Surrogate-model predictions

{"compound": "monoclinic HfO2", "system": "N_i interstitial beside an extra, interstitial Li atom", "method": "surrogate HSE06", "remark": "shallow levels aren't counted", "position of the 0/-2 level above the VBM [eV]": 3.43}